These calculated values have been blurred a little, so none is exact

wurtzite gallium nitride, diffusion of interstitial Zn, doubly positive; approximate r2SCAN meta-GGA; E_mig within the (0 0 1) plane 1.07 eV